Surrogate-model predictions

| crystal | functional | work of interfacial separation [J/m^2] |
|---|---|---|
| P63/mmc Hf2S(0001)/P4/mbm V3B2(100) junction | estimated r2SCAN+rVV10 | 4.55 |
| Fd-3m Si(111)/Fm-3m Na2S(111) junction | estimated r2SCAN+rVV10 | 0.58 |
| Pm-3m VRh3(100)/Pnma Ir2Si(010) junction | estimated r2SCAN+rVV10 | 5.84 |
| P4/nmm BaHfN2(001) on P4mm BaTiO3(100) | estimated r2SCAN+rVV10 | 3 |